Approximate values from a learned model for real and hypothetical materials (not calculations):

1. HfTi3Sb4Mo2 (space group #136): ML-r²SCAN predicted band gap E_g 0.00 eV
2. Pt31Si12 (space group #150), platinum–silicon anti-site defect pair, charge: 0: ML-r²SCAN total energy change on exchanging the positions of two nearby atoms 1.79 eV
3. MnRhGe4 (space group #140): ML-r²SCAN predicted band gap E_g 0.00 eV
4. BaGe3(BO3)4 (space group #5): ML-r²SCAN+U (remark: without LO-TO splitting) highest phonon wavenumber at q = 0 (without LO–TO splitting) 1428 cm⁻¹
5. InAsP (P fraction 0.1875)/In0.875Ga0.125As0.1875P0.8125 interface, coherently strained to (001)-oriented In0.75Al0.25As: ML-HSE06+SOC (remark: this method failed a lab check) band offset CBM(second layer) − CBM(first layer) 0.30 eV
6. MgInAlS4 (space group #160), Sn_In defect, growth conditions giving the lowest defect formation energy: ML-r²SCAN+rVV10 with HSE06 band edges (remark: further charges may be stable) formation energy for E_F in the middle of the band gap 0.12 eV
7. amorphous SiO2/HfO2 with a mixed-oxide dipole layer (50% Tc, 50% La): ML-r²SCAN (remark: a learned potential made the glass; this method failed a lab check; the HfO2 is largely crystalline) threshold-voltage change (ΔV_TH) -0.450 V
8. Mg3Sc2S6 (space group P-31c): ML-r²SCAN predicted band gap E_g 2.15 eV
9. Pb2IrTe3 (space group Immm), (001) surface: ML-r²SCAN *CO adsorption energy ΔE from r2SCAN -0.90 eV
10. Ba8MgSn7O16 (space group Cm): ML-r²SCAN (remark: without LO-TO splitting) highest phonon wavenumber at q = 0 (without LO–TO splitting) 666 cm⁻¹
11. (011)-oriented Ca3MgCu3 surface (space group #63): ML-r²SCAN vacuum work function 2.78 eV
12. Fe82Ni6Si12 amorphous alloy: ML-r²SCAN (remark: a learned potential made the glass) formation energy per atom (E_form) 0.00 eV per atom